Machine-learning estimates, not calculations

formula	space group	system	method	remark	result
α-Al2O3	R-3c	Mo_Al-C_i complex	ML-HSE06	-	binding energy (positive if they attract) (Mo_Al(0) + C_i(0) → Mo_Al–C_i(0)) 1.71 eV
wurtzite BeO	-	Ti substituting for Be beside F at an O site	estimated HSE06	-	binding energy (positive if they attract) (F_O(+1) + Ti_Be(0) → F_O–Ti_Be(+1)) 0.66 eV
ZnO	-	substitutional Mn on the Zn sublattice diffusing with a Zn vacancy [-1], wurtzite	estimated r2SCAN	-	migration barrier 1.18 eV
BN	P63/mmc	interstitial Al diffusion, hexagonal, charge 0	ML-estimated r2SCAN	-	migration enthalpy 0.34 eV
zinc-blende BAs	-	S_As-Cu_i pair	surrogate HSE06	shallow levels aren't counted	transition level for +2/0 relative to the VBM 0.83 eV
GaSb	-	-2 state of diffusing Se interstitials, zinc-blende	ML-estimated r2SCAN	-	migration barrier 1.14 eV
α-quartz SiO2	-	first-neighbour pair formed by one Fe atom in an interstitial position and Hf on the Si sublattice	surrogate HSE06	shallow levels aren't counted	(+1/0) level measured from the valence band maximum 4.14 eV
zinc-blende ZnSe	-	Si_Zn substitution paired with a hydrogen interstitial	ML-estimated HSE06	-	association energy for Si_Zn(+2) + H_i(+1) → Si_Zn–H_i(+3) -0.62 eV
monoclinic HfO2	-	Sn on Hf's site next to interstitial H	ML-predicted HSE06	shallow levels aren't counted	+1/-1 thermodynamic level (from VBM) 3.9 eV
HfSiO4	I41/amd	substitutional C on the Si site directly beside La occupying one Hf site	ML-HSE06	shallow levels aren't counted	thermodynamic +2/+1 level above the valence band 0.16 eV
tetragonal SrTiO3	-	substitutional Ag on the Sr sublattice next to a F_O substitution	estimated HSE06	-	binding energy in the neutral charge state 2.82 eV
tungstenite (WS2)	P63/mmc	nearest-neighbour pair of the N_S substitutional defect and a single Al atom replacing W	ML-HSE06	-	charge-conserving binding energy for Al_W(-1) + N_S(0) → Al_W–N_S(-1) 0.2 eV
litharge-type SnO	-	+1 state of Fe atom at an interstitial site	estimated r2SCAN	-	long-range migration barrier 0.56 eV
C	-	Be_i, q = +2, diamond-cubic	ML-predicted r2SCAN	-	hopping barrier for long-range diffusion 1.34 eV
4H-SiC	-	bismuth at a silicon site paired with a vacancy on the carbon site	surrogate HSE06	-	energy lowering upon pairing, Bi_Si(+1) + v_C(+2) → Bi_Si–v_C(+3) 0.48 eV
zinc-blende GaAs	F-43m	Sr in place of one Ga atom next to an extra, interstitial Fe atom	ML-predicted HSE06	-	neutral-state association energy 1.18 eV
In0.5Ga0.5As, with In and Ga in alternate (001) planes (the real alloy is mostly random)	-	F at a site normally held by As paired with the As vacancy at nearest-neighbour distance	ML-predicted HSE06	-	binding energy (positive if they attract) (F_As(+2) + v_As(+1) → F_As–v_As(+3)) -0.16 eV
ZnS	F-43m	Zn-site Ti with an adjacent Zn vacancy carrying total charge 0, zinc-blende	surrogate r2SCAN	-	migration enthalpy 1.61 eV
ceria (CeO2)	-	nearest-neighbour configuration of substitutional Nb on the Ce site and the Ge_Ce substitutional defect	ML-HSE06	-	fixed-charge binding energy (q = +1) 0.42 eV
c-In2O3	-	complex of one Ti atom in place of a host In atom and Si at a site normally held by In at nearest-neighbour separation	ML-predicted HSE06	-	fixed-charge binding energy (q = +2) -0.03 eV
diamond cubic Si	-	defect pair of a lithium interstitial and a vanadium interstitial	estimated HSE06	-	binding energy (positive if they attract) (Fermi level at the conduction band's bottom) 0.65 eV
AlAs	F-43m	P_As + V_As complex in charge state -1, zinc-blende	ML-predicted r2SCAN	-	diffusion barrier 2.59 eV
orthorhombic Si2N2O	-	Si at an O site paired with a Ta_Si substitution	ML-HSE06	shallow levels aren't counted	thermodynamic +1/0 level above the valence band 2.33 eV
zinc-blende InP	-	Ge_In-V_P complex	ML-predicted HSE06	-	charge-neutral pair binding energy 0.99 eV
α-GaN	-	substitutional S on the N site and interstitial Co side by side	surrogate HSE06	shallow levels aren't counted	+3/+2 level, VBM-referenced 0.66 eV
w-AlN	-	one Ni atom in an interstitial position paired with substitutional Zn on the Al site at nearest-neighbour distance	ML-HSE06	-	binding energy for Zn_Al(-1) + Ni_i(+1) → Zn_Al–Ni_i(0) 0.97 eV
anatase TiO2	-	Mo_Ti-H_i complex	ML-estimated HSE06	shallow levels aren't counted	transition level above valence band (+2/+1) 3.21 eV
CaF2	-	0 state of Pt_int, fluorite-type	ML-r2SCAN	-	rate-limiting migration barrier 1.06 eV
Ti	-	Fe on the Ti site paired with a Ti vacancy, hcp	surrogate r2SCAN	-	energy barrier for diffusion (excluding formation) 0.78 eV
rutile GeO2	P42/mnm	F-on-O substitution as a nearest neighbour of a single S atom replacing O	surrogate HSE06	-	neutral binding energy 0.26 eV
C-type Y2O3	-	nearest-neighbor pair of a beryllium interstitial and a V_O vacancy	ML-estimated HSE06	-	pair binding energy (v_O(0) + Be_i(+2) → v_O–Be_i(+2)) 1.01 eV
rhombohedral LaAlO3	-	Be_Al-Sc_Al pair	estimated HSE06	-	energy gain upon Be_Al(0) + Sc_Al(0) → Be_Al–Sc_Al(0) 0.18 eV